Machine-learning estimates (not calculations)

When CdAgKS₂ (P2/c, #13) is calculated with ML-r2SCAN+rVV10, the mean linear CTE at 300 K is 19.8 ppm/K.
When Ni₂CuMgH₈ (Imm2, #44) is calculated with ML-DFT-r2SCAN, the rigidity modulus is 41.7 GPa.
We ran ML-r2SCAN+rVV10 on P63/mmc Tb(0001) on Ia-3 Lu2O3(110) (remark: this method failed a lab check) and found that its separation work is 1.83 J m-2.
When amorphous Sb31S14Se55 is calculated with ML-r2SCAN+rVV10 (remark: a learned potential made the glass), the mass density (ρ) is 4.84 g/cm3.
When the (010) surface of NaGaHg2P12Se13 (C2/c) is calculated with ML-DFT-r2SCAN, the surface formation energy is 0.15 J m-2.
When Sn₃Se₅ (Pm, #6) is calculated with ML-r2SCAN+rVV10, the plasma energy is 1.09 eV.
When InₓGa₁₋ₓAs (x = 0.4375)/GaAs₁₋ₓSbₓ (x = 0.25) (substrate: In₀.₂₅Al₀.₇₅As(001)) is calculated with ML-HSE06 with spin–orbit coupling (remark: this method failed a lab check), the Ev(In₀.₄₃₇₅Ga₀.₅₆₂₅As) - Ev(GaAs₀.₇₅Sb₀.₂₅) is -0.20 eV.
We ran ML-r2SCAN+rVV10 on amorphous Sn42Zn26Hf17Co15 oxide (remark: a learned potential made the glass) and found that its Young modulus is 122 GPa.
When Ga3Al2N5 (P63mc) is calculated with ML-DFT-r2SCAN, the estimated energy band gap is 2.81 eV.
We ran ML-DFT-PBEsol on InCrBa₃C₅ (P2₁/c, #14) and found that its heat of formation is -0.10 eV atom⁻¹.
We ran ML-DFT-r2SCAN on a-SiO₂/a-HfO₂ (Pm oxide layer, 10.9×10¹⁴ cations cm⁻²) (remark: a learned potential made the glass; this method failed a lab check; the HfO2 is largely crystalline) and found that its Vt shift is -0.546 V.
We ran ML-r2SCAN+rVV10 on the cubic SrO (100)/cuprite Cu₂O (110) interface (remark: this method failed a lab check) and found that its separation work is 1.40 J m-2.
We ran ML-DFT-r2SCAN on Cr₅S₄ (C2/m, #12) (remark: without LO-TO splitting) and found that its highest-frequency Γ mode without LO–TO splitting is 342 cm^-1.
When a V (110) contact to monolayer WSe₂ is calculated with ML-r2SCAN+rVV10, the rigid work of separation is 1.48 J m-2.
When the (001) surface of AgZn2InTe4 (I-42m) is calculated with ML-r2SCAN+rVV10, the valence band maximum below the vacuum level is 5.30 eV.
We ran ML-r2SCAN+U on Li4NiSbO6 (C2) and found that its electron effective mass is 6.2 m0.